Surrogate-model predictions for known or invented materials

ML-RPBE run on Ti2Sb2Ru (I4/mmm), (1 1 0) surface plane finished: adsorption energy of H by RPBE = -0.41 eV